Task: estimate the ML-r²SCAN result for Sc3NiPt2 (P-3m1).
Answer: plasma energy ħω_p 5.72 eV